Approximate values from a learned model for possibly hypothetical materials

| Formula | Theory | Remark | ΔE$_{form}$ [eV atom⁻¹] |
|---|---|---|---|
| amorphous In21Sb52Te27 | ML-r2SCAN+rVV10 | a learned potential made the glass | 0.0 |
| amorphous W84Hf16 oxide | ML-r2SCAN+rVV10 | a learned potential made the glass | -2.4 |
| a-Ba$_{0.68}$Mg$_{0.32}$O | ML-r2SCAN+rVV10 | a learned potential made the glass | -2.8 |
| a-Ge$_{0.41}$B$_{0.36}$Ti$_{0.12}$Al$_{0.11}$O$_{1.765}$ | ML-r2SCAN+rVV10 | a learned potential made the glass | -2.3 |
| glassy Ge22As29Te49 (at.%) | ML-r2SCAN+rVV10 | a learned potential made the glass | 0.1 |
| amorphous Zn33Si27Te40 | ML-r2SCAN+rVV10 | a learned potential made the glass | -0.2 |
| a-AlSiO$_x$N$_y$ (Al:Si = 52:48, O:N = 58:42) | ML-r2SCAN+rVV10 | a learned potential made the glass | -2.2 |
| Fe$_{0.61}$Ta$_{0.29}$B$_{0.1}$ metallic glass | ML-r2SCAN | a learned potential made the glass | 0.1 |
| a-Ge$_{0.33}$Sb$_{0.16}$Te$_{0.37}$S$_{0.14}$ | ML-r2SCAN+rVV10 | a learned potential made the glass | 0.0 |
| Nb$_{0.64}$Ni$_{0.31}$Sr$_{0.02}$Si$_{0.03}$ metallic glass | ML-r2SCAN | a learned potential made the glass | 0.0 |
| amorphous Co78P13Si5B4 | ML-r2SCAN | a learned potential made the glass | -0.1 |
| Mg$_{0.81}$Ag$_{0.16}$Si$_{0.03}$ metallic glass | ML-r2SCAN+rVV10 | a learned potential made the glass | 0.0 |
| Co$_{0.47}$Fe$_{0.43}$B$_{0.1}$ metallic glass | ML-r2SCAN | a learned potential made the glass | 0.1 |
| amorphous Si77N18C5 at 2.341 g/cm³ | ML-r2SCAN+rVV10 | a learned potential made the glass | 0.0 |
| a-SiTeO$_x$N$_y$ (Si:Te = 76:24, O:N = 67:33) | ML-r2SCAN+rVV10 | a learned potential made the glass | -1.9 |
| Co$_{0.78}$Ga$_{0.12}$B$_{0.1}$ metallic glass | ML-r2SCAN | a learned potential made the glass | 0.0 |
| a-Ga$_{0.34}$Ge$_{0.24}$Se$_{0.42}$ | ML-r2SCAN+rVV10 | a learned potential made the glass | -0.3 |
| a-Ge$_{0.46}$Te$_{0.13}$Se$_{0.41}$ | ML-r2SCAN+rVV10 | a learned potential made the glass | -0.1 |
| a-Nb$_{0.53}$Al$_{0.29}$Y$_{0.18}$O$_{2.03}$ | ML-r2SCAN+rVV10 | a learned potential made the glass | -3.1 |
| Mg$_{0.48}$Ni$_{0.42}$P$_{0.1}$ metallic glass | ML-r2SCAN | a learned potential made the glass | -0.2 |
| a-Ge$_{0.84}$Sn$_{0.16}$O$_2$ | ML-r2SCAN+rVV10 | a learned potential made the glass | -1.7 |
| a-Sb$_{0.32}$Te$_{0.3}$Se$_{0.32}$S$_{0.06}$ | ML-r2SCAN+rVV10 | a learned potential made the glass | -0.1 |
| Ta$_{0.7}$Nb$_{0.17}$Zr$_{0.03}$B$_{0.1}$ metallic glass | ML-r2SCAN | a learned potential made the glass | 0.1 |
| amorphous Fe54Ge46 oxide | ML-r2SCAN+rVV10 | a learned potential made the glass | -1.9 |